Estimates, from a fitted model

For each compound: ML-estimated E_g [eV]; ML-estimated highest zone-centre phonon frequency [cm⁻¹]; ML-estimated volume per atom [Å^3]; ML-estimated heat of formation [eV per atom]
Ce₀.₉₆La₀.₀₄O₁.₉ | 3.3 493 13.47 -3.8
MgAl2Te4 | 2.7 345 31.3 -0.75
SrNbPO₂ | 1.1 655 15.98 -2.5
Gd₀.₈₅Eu₀.₁₅H₂NO₅ | 4.5 2775 10.22 -1.6
MnBi₂SrO₅ | 1.8 621 15.41 -1.9
Cd₂SmInSe₅ | 1.8 229 26.7 -1.1
Rb₂TeTiO₆ | 3.1 800 14.51 -2.2
Eu₀.₉₆₈Cu₀.₀₃₂Te | 2.1 116 35.2 -1.9
Cu₃S₂Br₂ | 1.4 372 20.7 -0.38
Ba₃Cu₂Fe₂O₅Se₂ | 0.9 557 16.99 -1.9
LuAgSO | 2.6 515 16.56 -2.1
tetragonal Se₂Tl₀.₈In₀.₈₄Sn₀.₁₆ [I4/mcm] | 1.7 235 28.4 -0.55
NaMgVO₄ | 3.5 887 11.96 -2.6
Bi₀.₇₃Sb₁.₂₇Te₄Pb | 0.21 148 32.5 -0.21
CsYBaS₃ | 3.6 278 30.2 -2.2
Sm2O2.97Se0.03 | 4.8 562 15.56 -3.8